Learned estimates of DFT results for possibly hypothetical materials (not first-principles results):

Calculations on Li2AgSiO4 in P-1 with ML-DFT-r2SCAN yield an electron effective mass of 9 m_e.
With ML-DFT-HSE06, we obtain for substitutional C on the N site in MgSnN2 (magnesium tin nitride) in I-42d (remark: further charges may be stable) a transition level above valence band (+1/0) of 0.5 eV.
Calculations on the Sc-Hf-W-Os compound Sc2HfWOs4 in R-3m with ML-DFT-r2SCAN yield a plasma frequency of 3.8 eV.
With ML-DFT-r2SCAN, we obtain for a neutral Cr monovacancy in SrCrN3 (strontium chromium nitride) in P21/m (Cr-rich growth conditions) a formation energy of 3.8 eV.